Ni₄PdTiAs (P4/mmm) / ML-DFT (r2SCAN) / Drude plasma energy ħΩ_p: 3.03 eV
K₃Ca₄Mg₂Re₃O₁₈ (P2₁/c) / ML-DFT (r2SCAN) / electron band mass: 2.05 m₀
two-layer Pt₂AlS₃ slab / ML-r²SCAN+rVV10 (remark: this method failed a lab check) / separation energy per unit area: 0.455 J/m^2
Nb₅FeCoB₈ (Cmmm) / ML-DFT (r2SCAN) / average linear thermal expansivity at T = 300 K: 5.7 ppm/°C
CaZrN₂ (P4/nmm) / ML-DFT (r2SCAN) / valence-band hole effective mass: 0.62 m₀
CaP₂N₄ (P6₃22) / ML-hybrid DFT (HSE06) / predicted bandgap: 4.87 eV
Ti₅W₅Sn₂ (C2/m) / ML-DFT (r2SCAN) / intrinsic resistivity at 300 K: 97 μΩ·cm
(110) VCa₂O₄ surface (C2/c), from the bulk band edges / ML-hybrid DFT (HSE06) / ionization energy: 3.52 eV